Surrogate-model predictions for materials that may not exist.

Calculations on gallium nitride (000-1) contacted by ScCo₂ with ML-r²SCAN yield a specific interfacial energy of 0.38 J/m². Calculations on HfFeRuGe (F-43m) (at 300 kelvin) with ML-r²SCAN yield a lattice thermal conductivity without isotope scattering of 16.0 W/mK. Calculations on the (100) surface of NaNO3 (Pnma) (from the bulk band edges) with ML-r²SCAN yield a valence band maximum below the vacuum level of 6.99 eV. With ML-HSE, we obtain for KBaBiO4 (P4/nmm) an estimated energy gap of 2.25 eV. With ML-r²SCAN, we obtain for Zr₈Si₂C₇ (R-3m) a plasma frequency ωp of 3.31 eV. With an ML model of the study of a defect (r²SCAN, against HSE06's band edges), we obtain for Mg on Sc's site in ScVO4 (I41/amd) (remark: further charges may be stable) a mid-gap defect formation energy in the most favourable chemical-potential limit of 1.08 eV. Calculations on V and Ru on each other's sites in V2RuSi6 (Fmmm) (charge: 0) with ML-r²SCAN yield an energy cost of swapping two nearby atoms of 0.24 eV. Calculations on Hf₂Zr₄Rh₃Au₁₈ (C2/m) with ML-r²SCAN yield an estimated energy gap of 0.00 eV. Calculations on Hf₆Si₂P (P-62m) with ML-r²SCAN yield an estimated energy gap of 0.00 eV. With ML-r²SCAN, we obtain for Nb₂Cr₃Si (P6₃/mmc) an estimated energy gap of 0.00 eV. With ML-r²SCAN, we obtain for FeSi₂Te₄Se₂ (Pnnm) a total (electronic + ionic) dielectric constant of 12.2. Calculations on the (-111) surface of Mg3BeSi22B2P10 (P-1) with ML-r²SCAN yield an energy of hydrogen adsorption with the regularized-restored SCAN (r²SCAN) functional of -0.85 eV. With ML-r²SCAN, we obtain for the (331) facet of CrAlSi (Fdd2) a vacuum work function of 4.36 eV. With ML-r²SCAN+rVV10 with HSE06 band edges, we obtain for a Ge₄As₂Te₇ (0001)/ruthenium diarsenide (001) junction, fit 3 an Ev(Ge₄As₂Te₇) - Ev(RuAs₂) of 0.37 eV. With ML-r²SCAN, we obtain for Cu₂HgSiS₄ (I-42m) an electron effective mass of 0.189 m₀. Calculations on the gold–hafnium anti-site defect pair in Hf₂Au (I4/mmm) (charge: 0) with ML-r²SCAN yield an energy cost of swapping two nearby atoms of 2.63 eV.